Surrogate-model predictions

Calculations on the Zn–Ta complex (Zn_Zr–Ta_Zr) in monoclinic ZrO2 (P2_1/c, monoclinic) with ML-predicted hybrid DFT (HSE06) yield a binding energy (positive if they attract) (between neutral defects) of 3.78 eV.
With estimated hybrid DFT (HSE06), we obtain for the Ti–Nb complex (Ti_Ge–Nb_Ge) in tetragonal GeO2 a binding energy (positive if they attract) (Nb_Ge(+1) + Ti_Ge(0) → Nb_Ge–Ti_Ge(+1)) of 0.13 eV.
Calculations on the Sc–Ag complex (Sc_Zn–Ag_Zn) in cubic ZnS with ML-estimated hybrid DFT (HSE06) yield a binding energy (positive if they attract) (between neutral defects) of 3.08 eV.
With ML-hybrid DFT (HSE06), we obtain for the Na–C complex (Na_i–C_i) in GaN a binding energy (positive if they attract) (Fermi level at mid-gap) of 0.16 eV.
Calculations on the Be–B complex (Be_Si–B_Si) in Si with ML-hybrid DFT (HSE06) yield a binding energy (positive if they attract) (B_Si(-1) + Be_Si(-2) + h⁺ → B_Si–Be_Si(-2)) of -0.48 eV.
With estimated hybrid DFT (HSE06), we obtain for the C–Ta complex (C_i–Ta_Si) in zircon (ZrSiO4) a binding energy (positive if they attract) (Ta_Si(+1) + C_i(-1) → Ta_Si–C_i(0)) of 1.52 eV.
Calculations on interstitial K next to interstitial Ni in zinc-blende InP (F-43m) with estimated hybrid DFT (HSE06) yield a binding energy (positive if they attract) (K_i(+1) + Ni_i(0) → K_i–Ni_i(+1)) of 0.1 eV.
Calculations on the O–La complex (O_In–La_In) in c-In2O3 with surrogate hybrid DFT (HSE06) yield a binding energy (positive if they attract) (La_In(0) + O_In(-1) → La_In–O_In(-1)) of 0.96 eV.
With ML-hybrid DFT (HSE06), we obtain for Y on Al's site next to interstitial N in α-Al2O3 (R-3c) a binding energy (positive if they attract) (Y_Al(0) + N_i(0) → Y_Al–N_i(0)) of 0.31 eV.
With surrogate hybrid DFT (HSE06), we obtain for the Mn–Se complex (Mn_i–Se_O) in ZnO a binding energy (positive if they attract) (Se_O(0) + Mn_i(+1) → Se_O–Mn_i(+1)) of 0.18 eV.
Calculations on the P–Ag complex (P_Si–Ag_Si) in α-quartz SiO2 with ML-predicted hybrid DFT (HSE06) yield a binding energy (positive if they attract) (Ag_Si(-1) + P_Si(+1) → Ag_Si–P_Si(0)) of 1.8 eV.
With surrogate hybrid DFT (HSE06), we obtain for the Be–Ba complex (Be_i–Ba_Zr) in ordered Hf0.5Zr0.5O2 (Pc, monoclinic) (an ordered alloy) a binding energy (positive if they attract) (Ba_Zr(-2) + Be_i(0) → Ba_Zr–Be_i(-2)) of 0.56 eV.